Output of a DFT surrogate for materials that may not exist (not calculations)

amorphous Bi75Si25 oxide / ML-r²SCAN with HSE06's shift (remark: a learned potential made the glass; this method failed a lab check) / estimated optical band gap E_g from the Tauc plot 3.52 eV
InGa14SnO24 (P1, #1) / ML-r2SCAN / compression modulus 178 GPa
stack with a mixed oxide of gadolinium (75%) and thallium (25%) between amorphous SiO2 and amorphous HfO2 / ML-r2SCAN (remark: a learned potential made the glass; this method failed a lab check; the HfO2 is largely crystalline) / ΔV_th -0.635 V
Y2NiCoO6 (R-3, #148) / ML-r²SCAN+rVV10 / compression modulus 194 GPa
Si–Zr–O–N glass (33.4 at.% Si, 1.8 at.% Zr, 53.8 at.% O and 11 at.% N) / ML-r2SCAN (remark: a learned potential made the glass) / static relative permittivity ε_r 4.90
Cr3Ga3Ir3Rh3O23 (P42nm), Ga and Rh on each other's sites, charge: 0 / ML-r2SCAN / energy required to interchange two atoms on nearby lattice sites -0.09 eV
C20H18F4N2NiO6 (P-1, #2) / ML-r²SCAN+rVV10 / hole mass 15.8 mₑ
film of Co(0001) on NaF(001) (rock salt type) / ML-r²SCAN+rVV10 (remark: this method failed a lab check) / reversible work per unit area to separate the interface into two free surfaces 0.39 J/m2
Ce13InGa16Ru7 (Fm-3m, #225), neutral vacancy on the Ce sublattice (V_{Ce}), Ce-rich / ML-r2SCAN / E_f 2.34 eV
Rh2MnSi (I4/mmm) / ML-HSE06 / estimated band gap 0.00 eV
BeMn2WO6 (R3, #146) / ML-r²SCAN+U+rVV10 / formation energy per atom -2.28 eV/atom
CaIrGaSn (C2/m, #12) / ML-r2SCAN / estimated band gap 0.00 eV
Ba2VSe4 (Pnma), (210) surface / ML-r2SCAN / ionization energy 4.11 eV
CsK2Sb (Fm-3m), Sn on Sb's site / ML-r²SCAN+rVV10 with HSE06 band edges (remark: further charges may be stable) / (0/−1) defect level above the top of the valence band 1.13 eV
InxGa1−xAs (x = 0.625)/AlAs1−xSbx (x = 0.4375) heterostructure on In0.375Al0.625As(001) / ML-HSE06+SOC (remark: this method failed a lab check) / hole barrier from In0.625Ga0.375As into AlAs0.5625Sb0.4375 0.10 eV
ordered GaSb0.5As0.5 (P-4m2, #115), As interstitial (As_{i}) / ML-r²SCAN+rVV10 with HSE06 band edges (remark: further charges may be stable) / (0/−1) defect level above the top of the valence band 0.34 eV